Estimated by a model fitted to DFT

crystal	symmetry	case	functional	migration barrier [eV]
Y2O3	Ia-3	P migration by the interstitial mechanism, bixbyite, charge +1	ML-predicted HSE06 hybrid DFT	1.53
ZrN	Fm-3m	migration of the Mn_N–V_N pair, rock-salt	ML-r2SCAN meta-GGA	3.89
GeO2	P42/mnm	interstitial Be diffusion, rutile, doubly positive	surrogate HSE06 hybrid DFT	0.64
AlAs	-	migration of the C_As–V_As pair, net charge 0	ML-predicted r2SCAN meta-GGA	3.03
Cu	-	migration of the C_Cu–V_Cu pair	estimated r2SCAN meta-GGA	1.04
C	Fd-3m	interstitial Cd diffusion, diamond-cubic, singly positive	ML-r2SCAN meta-GGA	2.36
LaAlO3	R-3c	interstitial Ge diffusion, rhombohedral, net charge +4	ML-r2SCAN meta-GGA	1.86
InP	F-43m	Zr migration by the interstitial mechanism, zinc-blende, charge +2	ML-predicted r2SCAN meta-GGA	1.49
SrTiO3	I4/mcm	Ni migration by the interstitial mechanism, tetragonal, charge +2	ML-r2SCAN meta-GGA	1.97
ordered In0.5Ga0.5As	P-4m2	interstitial Ti diffusion, ordered zinc-blende, triply positive	estimated r2SCAN meta-GGA	1.22
GaN	-	migration of the I_N–V_N pair, singly negative	ML-r2SCAN meta-GGA	4.43
LiTaO3	R3c	interstitial Co diffusion, rhombohedral, singly positive	ML-r2SCAN meta-GGA	1.37
ZnSe	F-43m	Ge migration by the interstitial mechanism, zinc-blende, charge +1	ML-estimated r2SCAN meta-GGA	0.73
TiC	Fm-3m	Lu migration by the vacancy mechanism, rock-salt, on C's site, paired with a vacancy of C	estimated r2SCAN meta-GGA	4.94
SiC	P63mc	migration of the I_Si–V_Si pair, 4H, doubly positive	ML-predicted r2SCAN meta-GGA	5.63
NiSi2	Fm-3m	migration of the Cu_Si–V_Si pair, fluorite-type	ML-r2SCAN meta-GGA	1.65
Ge	Fd-3m	Si migration by the interstitial mechanism, diamond-cubic, charge 0	surrogate r2SCAN meta-GGA	0.64
ZrO2	P21/c	N migration by the interstitial mechanism, monoclinic, charge -1	estimated r2SCAN meta-GGA	1.94
HfO2	P21/c	Pd migration by the interstitial mechanism, monoclinic, charge +1	ML-r2SCAN meta-GGA	2.84
SnO	P4/nmm	interstitial Ge diffusion, tetragonal, doubly negative	surrogate r2SCAN meta-GGA	0.99
HfSiO4	I41/amd	interstitial Mn diffusion, zircon-type, triply positive	surrogate r2SCAN meta-GGA	0.65
BAs	F-43m	migration of the Hf_B–V_B pair, zinc-blende, singly positive	ML-r2SCAN meta-GGA	4.05
Ta	Im-3m	migration of the K_Ta–V_Ta pair, bcc	ML-predicted r2SCAN meta-GGA	1.38
Y3Al5O12	Ia-3d	interstitial Sn diffusion, garnet, net charge +4	ML-estimated HSE06 hybrid DFT	1.67